{"formula": "HgCd2Te2Se", "sg": "Cmc21", "case": "N substitutional on Te", "xc": "ML-HSE06", "remark": "further charges may be stable", "(0/1-) level relative to the valence band maximum [eV]": 0.04}
{"formula": "(10-1) Ca2Ga2Al surface", "sg": "C2/m", "xc": "ML-r²SCAN", "surface energy σ [J/m^2]": 0.80}
{"formula": "Ra2AmF8", "sg": "C2/m", "xc": "ML-r²SCAN", "remark": "without LO-TO splitting", "top zone-centre optical mode [cm^-1]": 480}
{"formula": "La5Si3", "sg": "P63/mcm", "case": "neutral La vacancy, in the lanthanum-rich limit", "xc": "ML-r²SCAN", "formation enthalpy [eV]": 1.53}
{"formula": "Ti2Ni2AlBi", "sg": "I-42d", "case": "Sn substitutional on Bi", "xc": "ML-r2SCAN with HSE06 band edges", "remark": "further charges may be stable", "(1+/0) level relative to the valence band maximum [eV]": 0.09}
{"formula": "Ba(IO3)2", "sg": "C2/c", "xc": "ML-r²SCAN", "hole eff. mass [m0]": 3.8}
{"formula": "WO3 (010) (monoclinic tungsten trioxide structure) covered by Ni (111)", "xc": "ML-r2SCAN+rVV10", "remark": "this method failed a lab check", "interfacial cleavage energy [J/m^2]": 0.92}
{"formula": "YNi5B2", "sg": "P21/m", "xc": "ML-r²SCAN", "shear elastic modulus [GPa]": 81}
{"formula": "(310) ZrPd4Si2 surface", "sg": "P42/mnm", "xc": "ML-r²SCAN", "surface energy σ [J/m^2]": 1.70}
{"formula": "RaGa2SiSe6", "sg": "P-3", "xc": "ML-r2SCAN+rVV10", "ΔH_f [eV atom⁻¹]": -0.99}
{"formula": "(10-2) Ba4Pb2S9 surface", "sg": "P21/m", "case": "from the bulk band edges", "xc": "ML-r2SCAN+rVV10", "E_vac − E_VBM [eV]": 4.22}
{"formula": "Zr2Nb4In", "sg": "P4/nmm", "xc": "ML-r2SCAN+rVV10", "K_0 [GPa]": 134}